ML estimates.

Formula & Space group & System & Method & Remark & Result \\
\hline
MoOs–a-Al2O3 interface, with 7 O/nm² at the interface & - & - & ML-DFT-r2SCAN & a learned potential made the glass; this method failed a lab check & effective work function 5.24 eV \\
(010) Sr3Ga2Bi3 surface & Cmcm & - & ML-DFT-r2SCAN & - & work function 2.94 eV \\
Co6TcSn10As4 & P-3m1 & - & ML-DFT-r2SCAN & - & bulk modulus 103 GPa \\
LaThTi2S4 & C2/m & neutral Va_S center, μ_S at the S-rich limit & ML-DFT-r2SCAN & - & formation energy 4.68 eV \\